| Crystal | Space group | System | Method | Remark | Result |
|---|---|---|---|---|---|
| NaZn14Pd18Au3 | P3m1 | - | ML-DFT-r2SCAN | - | shear modulus 44.9 GPa |
| amorphous Ti48La30Sn22 oxide | - | - | ML-DFT-r2SCAN | a learned potential made the glass | static dielectric constant 22.5 |
| SrHfO3/LaScO3 heterostructure, pseudomorphic on PrScO3(001) | - | - | an ML model of a dielectric-dependent hybrid+SOC | this method failed a lab check | electron barrier from the first layer into the second 0.32 eV |
| amorphous Fe69P21Si10 oxide | - | - | ML-DFT-r2SCAN | a learned potential made the glass | static dielectric constant 9.8 |
| SrSnO3/SrTiO3 heterostructure, pseudomorphic on LaScO3(001) | - | - | an ML model of a dielectric-dependent hybrid+SOC | this method failed a lab check | electron barrier from the first layer into the second 0.01 eV |
| barium platinum silicide BaPt5Si3 | Pm | - | ML-DFT-r2SCAN | - | shear modulus 46.6 GPa |
| ScAg2Zn intermetallic | Fm-3m | - | ML-DFT-r2SCAN | - | plasma frequency 5.46 eV |
| ZnO (zinc(II) oxide) | Fm-3m | Ni_Zn | ML-r2SCAN with HSE06 band edges | further charges may be stable | transition level above valence band (+1/0) 0.98 eV |
| In4Mg3Y6Li2O15 | I4mm | - | ML-DFT-r2SCAN | - | shear modulus 52 GPa |
| strontium nickel rhodium phosphide SrNiRhP2 | P4/nmm | - | ML-DFT-r2SCAN | - | plasma frequency 3.68 eV |
| Li2YCo6In intermetallic | R-3m | (10-17) slab | ML-DFT-r2SCAN | - | work function 3.49 eV |
| RhPtCu12ZnMn | Pmmm | - | ML-DFT-r2SCAN | - | predicted band gap 0.00 eV |
| amorphous B68Al32 oxide | - | - | ML-DFT-r2SCAN | a learned potential made the glass | static dielectric constant 4.65 |
| a-As0.4Sb0.07Se0.53 | - | - | an ML model of a learned potential | - | density 4.41 g/cm³ |
| Ti2ScSbO8 | C2/m | - | ML-r2SCAN+U | without LO-TO splitting | top optical phonon 800 cm-1 |
| strontium zirconium titanium oxide SrZr2Ti2O9 | Cm | absolute temperature 300 K | ML-DFT-r2SCAN | - | isotopically pure lattice thermal conductivity 2.21 W/(m K) |
| Ba3SbBO3 | P63/mmc | at 300 K | ML-r2SCAN+rVV10 | - | isotopically pure lattice thermal conductivity 2.14 W/(m K) |
| Mg2Ge (dimagnesium germanide) | Fm-3m | Li_Mg, optimal growth conditions for forming the defect | ML-r2SCAN with HSE06 band edges | further charges may be stable | formation energy with Fermi level in mid gap 0.04 eV |
| PbRuTeO6 | P312 | at 300 K | ML-DFT-r2SCAN | - | isotopically pure lattice thermal conductivity 3.8 W/(m K) |
| Au2Y intermetallic | Fd-3m | - | ML-PBEsol+SOC | - | phonon-limited resistivity at 300 K 40.2 μΩ cm |
| Sc3Pd8Ir intermetallic | R3m | Pd diffusion via vacancies, path: the easiest | ML-r2SCAN on a learned potential's paths | - | migration barrier 0.87 eV |
| TiS3 monolayer in contact with TaN(110) | - | - | ML-r2SCAN+rVV10 | - | unrelaxed work of separation 4.88 J/m² |
| BeGa4Te7 | Pmn21 | - | ML-r2SCAN+rVV10 | - | mean electron mass 0.45 m_e |
| thulium bismuth selenide Tm4Bi3Se | I4/mmm | - | ML-DFT-r2SCAN | - | energy of formation -1.25 eV/atom |
| hexagonal Cr2AlC(0001)/cubic RbF(100) interface | - | - | ML-r2SCAN+rVV10 with HSE06 band edges | this method failed a lab check | electron barrier 2.52 eV |
| calcium magnesium zinc phosphide CaMgZnP2 | Pnma | (101) slab | ML-DFT-r2SCAN | - | surface energy 0.75 J/m2 |
| bilayer Zn(OH)2 | - | - | ML-r2SCAN+rVV10 | this method failed a lab check | work of separation 0.530 J/m² |
| NiSi contact on ZnTe(110) | - | - | ML-DFT-r2SCAN | - | interface energy 1.41 J/m² |
| Mo3Zn in contact with a-ZrO2, with 4.5 interfacial O atoms per nm² | - | - | ML-DFT-r2SCAN | a learned potential made the glass | unrelaxed work of separation 2.95 J/m² |
| BeYBa3KAs4(001) surface | P2_1/c | - | ML-r2SCAN+rVV10 | - | ionization energy 2.15 eV |
| yttrium copper selenide YCuSe2 | C2/m | Mg_Cu | ML-r2SCAN with HSE06 band edges | further charges may be stable | transition level above valence band (+1/0) 1.92 eV |
| strontium silver tin telluride SrAg2Sn2Te4 | Cm | - | ML-r2SCAN+rVV10 | - | static permittivity 72 |